Machine-learning estimates, not calculations

Compound  Space group  System  Theory  Binding energy (positive if they attract) (Fermi level at the conduction band's bottom) [eV]
zinc-blende GaSb  F-43m  one Y atom in place of a host Ga atom directly beside Cd at a site normally held by Ga  estimated HSE06  -0.03